ML-r2SCAN with HSE06's shift predicts that amorphous Sb44Ge16S40 (remark: a learned potential made the glass; this method failed a lab check) has an estimated E_Tauc of 0.60 eV. ML-r2SCAN with HSE06's shift predicts that glassy HfO2–ZrO2–La2O3 (54.4 mol% HfO2, 34.4 mol% ZrO2, 11.1 mol% La2O3) (remark: a learned potential made the glass; this method failed a lab check) has an estimated E_Tauc of 5.31 eV. ML-r2SCAN with HSE06's shift predicts that glassy ZrO2–Ta2O5–HfO2 (51.2 mol% ZrO2, 19 mol% Ta2O5, 29.8 mol% HfO2) (remark: a learned potential made the glass; this method failed a lab check) has an estimated E_Tauc of 4.87 eV. ML-r2SCAN with HSE06's shift gives glassy Nb35Te20S45 (at.%) (remark: a learned potential made the glass; this method failed a lab check) an estimated E_Tauc of 1.65 eV.